At ambient conditions the ML-estimated E_g of La0.35Sr1.65MnO4 [I4/mmm, #139] is 2.08 electron-volts.
The ML-estimated band gap E_g of Sn0.94Co0.06O2 is 3.50 electron-volts (room temperature).
Slide 4: Br0.68Cl0.32P at a glance
ML-estimated bandgap: 2.55 electron-volts
Figure 3. Structure of CoAl2Se4 [I-4], whose ML-estimated band gap is 2.3 electron-volts.